| formula | functional | remark | φ_Bn [eV] |
|---|---|---|---|
| R-3m PtCoO2(01-12)/Fd-3m Si(100) contact | ML-r2SCAN+rVV10 with HSE06 band edges | this method failed a lab check | 0.6 |
| Pm-3m ErMg(100) on Cmc21 Rb2Se3(010) | ML-r2SCAN+rVV10 with HSE06 band edges | this method failed a lab check; 4f levels left out | 0.2 |
| P42/mnm TaO2(101)/P-3m1 Cs2PtC2(11-20) contact | ML-r2SCAN+rVV10 with HSE06 band edges | this method failed a lab check | 0.4 |
| Fm-3m Co2FeAl(110) on P2/c InNbO4(110) | ML-r2SCAN+rVV10 with HSE06 band edges | this method failed a lab check | 1.2 |
| Fm-3m Pt(110)/Fm-3m K2PtCl6(111) contact | ML-r2SCAN+rVV10 with HSE06 band edges | this method failed a lab check | 0.5 |
| Pm-3m FeCo(110)/Pm-3m CsPbF3(110) contact | ML-r2SCAN+rVV10 with HSE06 band edges | this method failed a lab check | 1.6 |
| P63/mmc Ti2GaN(0001)/I41/a BaMoO4(001) contact, coincidence cell 3 | ML-r2SCAN+rVV10 with HSE06 band edges | this method failed a lab check | 0.7 |
| Im-3m W(110)/R-3m NiCl2(0001) contact | ML-r2SCAN+rVV10 with HSE06 band edges | this method failed a lab check | 1.2 |
| Im-3m Fe(100)/Pm-3m RbCaF3(100) contact | ML-r2SCAN+rVV10 with HSE06 band edges | this method failed a lab check | 2.2 |
| Fm-3m DyH2(110)/Fm-3m Cs2TeCl6(100) contact, coincidence cell 2 | ML-r2SCAN+rVV10 with HSE06 band edges | this method failed a lab check; 4f levels left out | 0.8 |
| Pm-3m RuAl(100)/Pm-3m KMgF3(100) contact | ML-r2SCAN+rVV10 with HSE06 band edges | this method failed a lab check | 3.6 |
| P63/mmc Ti3AlC2(0001)/Pmn21 AgCd2GaS4(100) contact | ML-r2SCAN+rVV10 with HSE06 band edges | this method failed a lab check | 0.2 |
| Pm-3m VRh3(100)/I4/mmm Sr2TiO4(001) contact | ML-r2SCAN+rVV10 with HSE06 band edges | this method failed a lab check | -0.1 |
| Fm-3m Pt(111)/Pm-3m ScF3(100) contact | ML-r2SCAN+rVV10 with HSE06 band edges | this method failed a lab check | 2.9 |
| P4/mmm MnPt(110) on F-43m ZnS(111)B, fit 3 | ML-r2SCAN+rVV10 with HSE06 band edges | this method failed a lab check | 1.7 |
| Fd-3m LaPt2(100)/P4/nmm LaCuOS(001) contact | ML-r2SCAN+rVV10 with HSE06 band edges | this method failed a lab check | 1.5 |
| P4/mmm CuAu(110)/R-3m Bi2Se3(0001) contact | ML-r2SCAN+rVV10 with HSE06 band edges | this method failed a lab check | -0.8 |
| Pnma HfSi(001)/I-42d ZnSnAs2(110) contact | ML-r2SCAN+rVV10 with HSE06 band edges | this method failed a lab check | 0.1 |
| Fm-3m Pt(110)/I4/mmm Ba2SnO4(001) contact, coincidence cell 2 | ML-r2SCAN+rVV10 with HSE06 band edges | this method failed a lab check | 1.6 |
| Fd-3m PrPt2(111) on F-43m AlP(110) | ML-r2SCAN+rVV10 with HSE06 band edges | this method failed a lab check; 4f levels left out | 0.7 |
| P63/mmc Mg(0001) on F-43m InSb(100) | ML-r2SCAN+rVV10 with HSE06 band edges | this method failed a lab check | -0.1 |
| Pm-3m ErMg(100)/Fd-3m ZnAl2O4(100) contact | ML-r2SCAN+rVV10 with HSE06 band edges | this method failed a lab check; 4f levels left out | 1.7 |
| Fm-3m VN(100)/I41/amd TaBO4(110) contact | ML-r2SCAN+rVV10 with HSE06 band edges | this method failed a lab check | 0.8 |
| P-62m TaN(10-10)/P-3m1 Hf2N2S(0001) contact | ML-r2SCAN+rVV10 with HSE06 band edges | this method failed a lab check | 0.2 |
| Fm-3m Au(100)/I-42d CuInS2(103) contact | ML-r2SCAN+rVV10 with HSE06 band edges | this method failed a lab check | 0.4 |
| P63/mmc NbSe2(0001)/Pnma ThSe2(100) contact | ML-r2SCAN+rVV10 with HSE06 band edges | this method failed a lab check | 0.4 |
| Fm-3m Co2MnSi(111)/R-3m YOF(0001) contact | ML-r2SCAN+rVV10 with HSE06 band edges | this method failed a lab check | 2.1 |
| Cmcm Pd3Te2(010) on P-3m1 MgBr2(0001), fit 2 | ML-r2SCAN+rVV10 with HSE06 band edges | this method failed a lab check | 1.7 |
| Pm-3m FeCo(110) on P-3m1 MgBr2(0001), fit 2 | ML-r2SCAN+rVV10 with HSE06 band edges | this method failed a lab check | 1.7 |
| P63/mmc Ti2AlC(0001)/Pbcn AlTaO4(010) contact | ML-r2SCAN+rVV10 with HSE06 band edges | this method failed a lab check | 0.4 |
| I41/amd Sn(101)/Pmc21 ScGaN2(100) [wurtzite (11-20)] contact | ML-r2SCAN+rVV10 with HSE06 band edges | this method failed a lab check | 1.5 |
| Pm-3m NdB6(111) on Pna21 BeSiN2(100) | ML-r2SCAN+rVV10 with HSE06 band edges | this method failed a lab check; 4f levels left out | 3.4 |